Machine-learning estimates, not calculations

compound & space group & case & theory & remark & result \\
\hline
monoclinic ZrO2 & - & Al on Zr's site next to Se on O's site & ML-HSE06 & shallow levels aren't counted & (+3/+1) level measured from the valence band maximum 1.36 eV \\
4H-SiC & - & Sc_Si-Zn_Si pair & estimated HSE06 & shallow levels aren't counted & energy of the -1/-2 transition above the valence band top 1 eV \\
low quartz (SiO2) & - & complex of As in place of one Si atom and an extra, interstitial N atom & ML-HSE06 & shallow levels aren't counted & location of ε(+1/0) above the valence band edge 1.76 eV \\
wurtzite BeO & - & extra, interstitial H atom paired with an extra, interstitial N atom & ML-predicted HSE06 & shallow levels aren't counted & transition level above valence band (+3/+2) 0.35 eV \\
bixbyite Y2O3 & - & La on Y's site next to Sn on Y's site & estimated HSE06 & shallow levels aren't counted & energy of the +1/-1 transition above the valence band top 3.95 eV \\
diamond & - & complex of bismuth replacing a carbon atom and a hydrogen atom at an interstitial site & estimated HSE06 & shallow levels aren't counted & transition level above valence band (+1/0) 1.75 eV \\
monoclinic HfO2 & - & 1NN complex of substitutional Be on the Hf site with F at an interstitial site & surrogate HSE06 & shallow levels aren't counted & -1/-3 charge-state transition energy above the VBM 2.35 eV \\
crystalline InGaZnO4, with Ga and Zn ordered in rows & - & As on O's site next to interstitial Zn & estimated HSE06 & shallow levels aren't counted & transition level above valence band (+5/+3) 0.59 eV \\
β-Si3N4 & - & P_Si-Zr_Si pair & estimated HSE06 & shallow levels aren't counted & -1/-2 thermodynamic level (from VBM) 4.73 eV \\
zinc-blende ZnTe & - & nearest-neighbour configuration of the Zr-on-Zn substitution and the La_Zn substitutional defect & estimated HSE06 & shallow levels aren't counted & thermodynamic +3/+1 level above the valence band 0.99 eV \\
hafnon (HfSiO4) & - & Al substituting for Hf adjacent to substitutional Ba on the Hf site & ML-predicted HSE06 & shallow levels aren't counted & E(+1/0) − E_VBM 0.39 eV \\
BN & F-43m & Al on B's site next to Zn on B's site & surrogate HSE06 & shallow levels aren't counted & ε(0/-1) above the valence band maximum 1.19 eV \\
cubic ZnS & - & 1NN complex of Cl occupying one S site with Cl at a site normally held by S & estimated HSE06 & shallow levels aren't counted & +2/0 thermodynamic level (from VBM) 3.22 eV \\
diamond-cubic Ge & Fd-3m & Cr interstitial beside a Ge vacancy & surrogate HSE06 & shallow levels aren't counted & ε(0/-1) above the valence band maximum 0.18 eV \\
c-Si & - & Pt replacing a Si atom paired with an extra, interstitial Mn atom & ML-HSE06 & shallow levels aren't counted & transition level for +2/+1 relative to the VBM 0.04 eV \\
β-Ga2O3 & - & Ag_Ga substitution next to a V_Ga vacancy & ML-predicted HSE06 & shallow levels aren't counted & -2/-3 ionization level above the VBM 2.41 eV \\